# Surrogate-model predictions for possibly hypothetical materials

Calculations on the KNbO3/SrGe0.25Ti0.75O3 interface, (001) orientation, at the in-plane lattice constant of KNbO3 with an ML model of a dielectric-dependent hybrid+SOC (remark: this method failed a lab check) yield a barrier height for electrons going from KNbO3 to SrTi0.75Ge0.25O3 of 0.76 eV. With an ML model of a dielectric-dependent hybrid+SOC, we obtain for the β-Al0.25In0.5Ga1.25O3/β-In0.25Al0.75GaO3 interface, (010) orientation, at the in-plane lattice constant of β-Al1.25Ga0.75O3 (remark: this method failed a lab check) a barrier height for electrons going from β-Al0.25In0.5Ga1.25O3 to β-Al0.75In0.25GaO3 of 0.92 eV. With an ML model of a dielectric-dependent hybrid+SOC, we obtain for NaSbO3/LaAl0.5Ga0.5O3 on SrTiO3(001) (remark: this method failed a lab check) a barrier height for electrons going from NaSbO3 to LaAl0.5Ga0.5O3 of 3.08 eV. With an ML model of a dielectric-dependent hybrid+SOC, we obtain for the β-Al0.5Y0.25Ga1.25O3/β-Ga2O3 interface, (001) orientation, at the in-plane lattice constant of β-Ga2O3 (remark: this method failed a lab check) a barrier height for electrons going from β-Al0.5Y0.25Ga1.25O3 to β-Ga2O3 of -0.59 eV. With an ML model of a dielectric-dependent hybrid+SOC, we obtain for the KNb0.75Ta0.25O3/Sr0.5Ba0.5ZrO3 interface, (001) orientation, at the in-plane lattice constant of KNbO3 (remark: this method failed a lab check) a barrier height for electrons going from KTa0.25Nb0.75O3 to Ba0.5Sr0.5ZrO3 of 2.19 eV. With an ML model of a dielectric-dependent hybrid+SOC, we obtain for the β-Ga2O3/β-In0.5Al1.5O3 interface, (−201) orientation, at the in-plane lattice constant of β-AlIn0.5Ga0.5O3 (remark: this method failed a lab check) a barrier height for electrons going from β-Ga2O3 to β-Al1.5In0.5O3 of 1.06 eV. With an ML model of a dielectric-dependent hybrid+SOC, we obtain for the β-AlGa0.5In0.5O3/β-AlGa0.75In0.25O3 interface, (010) orientation, at the in-plane lattice constant of β-Al0.5Ga1.5O3 (remark: this method failed a lab check) a barrier height for electrons going from β-AlIn0.5Ga0.5O3 to β-AlIn0.25Ga0.75O3 of 0.65 eV. With an ML model of a dielectric-dependent hybrid+SOC, we obtain for the LaScO3/CaSnO3 interface, (001) orientation, at the in-plane lattice constant of YIn0.75Lu0.25O3 (remark: this method failed a lab check) a barrier height for electrons going from LaScO3 to CaSnO3 of -2.28 eV. Calculations on β-Al0.25In0.25Ga1.5O3/β-AlGaO3 on β-AlIn0.5Ga0.5O3(010) with an ML model of a dielectric-dependent hybrid+SOC (remark: this method failed a lab check) yield a barrier height for electrons going from β-Al0.25In0.25Ga1.5O3 to β-AlGaO3 of 1.03 eV. With an ML model of a dielectric-dependent hybrid+SOC, we obtain for the NaSb0.25Nb0.75O3/KTaO3 interface, (001) orientation, at the in-plane lattice constant of PrScO3 (remark: this method failed a lab check) a barrier height for electrons going from NaNb0.75Sb0.25O3 to KTaO3 of 0.33 eV. Calculations on the β-Al0.5In0.25Ga1.25O3/β-Ga1.5Al0.5O3 interface, (001) orientation, at the in-plane lattice constant of β-AlGaO3 with an ML model of a dielectric-dependent hybrid+SOC (remark: this method failed a lab check) yield a barrier height for electrons going from β-Al0.5In0.25Ga1.25O3 to β-Al0.5Ga1.5O3 of 0.28 eV. With an ML model of a dielectric-dependent hybrid+SOC, we obtain for the β-Al0.25In0.5Ga1.25O3/β-Ga1.25Al0.75O3 interface, (−201) orientation, at the in-plane lattice constant of β-Ga2O3 (remark: this method failed a lab check) a barrier height for electrons going from β-Al0.25In0.5Ga1.25O3 to β-Al0.75Ga1.25O3 of 0.63 eV.